crystal, space group, functional, result
Gd₅N₄O, Immm, ML-r2SCAN, "ε″ (interband, 5 eV) 4.81"
Na₂PaSc₂Se₆, C2/m, ML-GW (G0W0@r2SCAN), predicted fundamental gap including spin–orbit effects 1.22 eV
NNbTi, P4/nmm, ML-r2SCAN, F_vib including zero-point energy at 50 K 58.7 meV per atom
HfMn₃O₈, P1, ML-r2SCAN+U shifted to the HSE06 gap, direct-transition absorption coefficient α(589 nm) 0.0 per μm
As₃Ga₄P₃Sc₂, Cm, ML-r2SCAN shifted to the HSE06 gap, long-wavelength birefringence 0.101
Mo₃O₈Sr₂, P6₃mc, ML-r2SCAN+U, predicted volume deformation potential of the minimum direct band gap 0.15 eV
Ba₂Mo₃O₈, P6₃mc, ML-r2SCAN+U, F_vib including zero-point energy at 100 K 58.8 meV per atom
Ag₃Hf₂NaSe₆, Cm, ML-r2SCAN+rVV10, mass density 7.22 g/cm^3
Br₂HLu, P6₃/mmc, ML-r2SCAN+rVV10, highest LO phonon frequency at Γ 1283 1/cm
Cl₆Na₂PuRb, R3, ML-r2SCAN+rVV10 shifted to the HSE06 gap, photon energy hν at the 10 per micron onset of direct absorption 6.54 eV
BiCs₁₄Si, P6̄m2, ML-r2SCAN, real part of the dielectric function at 633 nm 0.6
Bi₂In₆Ir, P6̄2m, ML-r2SCAN+rVV10, "ε″ (interband, 2 eV) 28.5"